Estimates for ideal, clean interfaces

We ran ML-estimated r2SCAN+rVV10 on a tetragonal titanium aluminide (001)/tetragonal zinc gallium selenide (100) junction (remark: this method failed a lab check: work of separation) and found that its ideal work of separation (W_sep) is 2.48 J/m².

When an orthorhombic neodymium orthoborate (011)/cubic cobalt aluminate (111) junction is calculated with ML-estimated r2SCAN+rVV10, the ideal work of separation (W_sep) is 1.75 J/m².